Machine-learning estimates, not calculations

anatase TiO2 (space group I41/amd), Al on Ti's site next to interstitial Mn by estimated HSE → pairing energy for Al_Ti^{-} + Mn_i^{2+} → (Al_Ti–Mn_i)^{+} (positive if bound) 0.61 eV
ZrO2 (space group P42/nmc, No. 137), diffusion of interstitial magnesium, tetragonal, +2 charge state by ML-estimated r²SCAN → migration barrier 2.17 eV
zircon (ZrSiO4), (Li_i + Al_Si) complex by surrogate HSE → pairing energy for Al_Si^{0} + Li_i^{+} → (Al_Si–Li_i)^{+} (positive if bound) 0.26 eV
ordered Hf0.5Zr0.5O2 (space group Pc, No. 7), (Sc_Zr + La_Zr) complex, chemically ordered alloy by estimated HSE → pairing energy for neutral pair from neutral constituents (positive if bound) 0.99 eV
3C-SiC, (Ga_Si + Be_Si) complex by ML-HSE (remark: shallow levels aren't counted) → E(0/-) - E_VBM 0.37 eV
2H-WS2, (Sn_W + P_S) complex by surrogate HSE → pairing energy for P_S^{-} + Sn_W^{2-} → (P_S–Sn_W)^{3-} (positive if bound) -1.12 eV
zinc-blende GaAs (space group F-43m), Si on Ga's site next to interstitial Cu by ML-predicted HSE → pairing energy for Fermi energy at the valence band edge (positive if bound) -0.24 eV
Si, nickel–vacancy pair moving on the silicon sublattice, neutral by surrogate r²SCAN → migration barrier 1.28 eV